ML-r2SCAN gives LiMn2Al8 (space group Cm) a predicted band gap of 0.00 eV.
ML-r2SCAN predicts that B₃C₃MgPtSc₂ (space group R3) has a predicted band gap of 0.00 eV.
ML-r2SCAN+rVV10 predicts that Li₂HgIn intermetallic (space group I4/mmm) has a predicted band gap of 0.00 eV.
ML-r2SCAN gives Sr₂Ca₄TaCr₂ intermetallic (space group P-3m1) a predicted band gap of 0.00 eV.
ML-r2SCAN predicts that scandium gallium oxide (ScGa₃O₃) (space group P-31m) has a predicted band gap of 0.00 eV.
ML-r2SCAN predicts that Ca₂Ga₆Ge₃Pt₃Sr (space group Imm2) has a predicted band gap of 0.00 eV.
ML-r2SCAN+rVV10 gives As₂I₃PoPtW₂ (space group Pnnm) a predicted band gap of 0.52 eV.
ML-r2SCAN+rVV10 predicts that RbUH2Cl8 (space group P2/c) has a predicted band gap of 1.65 eV.